Calculated results with some random noise added

approximate HSE06 run on monoclinic HfO2, substitutional C on the O sublattice paired with Mg replacing a Hf atom finished: binding energy (positive if they attract) (between neutral defects) = 5.31 eV
approximate HSE06 run on alpha-Al2O3, Ca on Al's site next to Mg on Al's site (remark: the host may rearrange around Ca_Al–Mg_Al(+1)) finished: fixed-charge binding energy (q = +1) = 0.43 eV